compound & space group & functional & m$_{e}$* [m0] \\
\hline
Hf2SnO5 & R3m & ML-r²SCAN+rVV10 & 0.8 \\
VAs$_{2}$Se$_{4}$ & C2/m, monoclinic & ML-r²SCAN+rVV10 & 0.4 \\
Cs3Pu4Nb2Tl6O20 & P63/mmc & ML-DFT-r2SCAN & 9 \\
Na$_{4}$Sc$_{4}$B$_{4}$TeWO$_{20}$ & P6$_{3}$mc, hexagonal & ML-DFT-r2SCAN & 2.7 \\